A fitted model's guesses for materials that may not exist:

With ML-r2SCAN meta-GGA, we obtain for strontium rhodium arsenide (SrRh₆As₄) (space group P6̄m2) an ε2^inter(0.5 eV) of 40.
Calculations on Sr3MgUS6 (space group R-3c) (at 300 K) with ML-r2SCAN+rVV10 yield a median vg of heat-carrying phonons of 2.5 km/s.